# A fitted model's guesses (not calculations)

Calculations on a (101)-oriented surface of barium aluminum calcium oxide (BaAlCa2O4) (No. 123) with ML-r²SCAN yield a surface energy of 0.69 J/m2.
Calculations on a (10-12)-oriented surface of Hf-Mn-Ni compound Hf2MnNi3 (No. 194) with ML-r²SCAN yield a surface energy of 2.32 J/m2.
Calculations on a (100)-oriented surface of titanium rhenium arsenide (Ti4Re2As) (No. 227) with ML-r²SCAN yield a surface energy of 2.10 J/m2.
Calculations on the (001) surface of Hf2DyN (I41/amd) with ML-r²SCAN yield a surface energy of 1.50 J/m2.
Calculations on a (10-13)-oriented surface of palladium rhenium nitride (PdReN2) (No. 194) with ML-r²SCAN yield a surface energy of 2.46 J/m2.
With ML-r2SCAN+rVV10, we obtain for the (130) surface of InAsO3 (Pbcm) a surface energy of 0.64 J/m2.
With ML-r²SCAN, we obtain for ordered Pd2Sn0.5Si0.5(001) surface (No. 62) a surface energy of 1.28 J/m2.
Calculations on a (51-1)-oriented surface of manganese vanadium sulfide (MnV2S4) (No. 12) with ML-r2SCAN+rVV10 yield a surface energy of 0.82 J/m2.
With ML-r²SCAN, we obtain for K2S·5H2O(010) surface (No. 63) a surface energy of 0.24 J/m2.
Calculations on the (11-22) surface of Hf4AlC2S (P-6m2) with ML-r²SCAN yield a surface energy of 2.03 J/m2.
With ML-r2SCAN+rVV10, we obtain for Al(PO2)(PO3)4(001) surface (No. 5) a surface energy of 1.06 J/m2.
With ML-PBEsol, we obtain for a (20-1)-oriented surface of Sn-Pd compound Sn2Pd7 (No. 12) a surface energy of 1.50 J/m2.